## hexagonal Ba<sub>2</sub>In<sub>6</sub>As<sub>3</sub> (P-62m, hexagonal)
ML-r²SCAN results
estimated VBM–CBM gap: 0.00 eV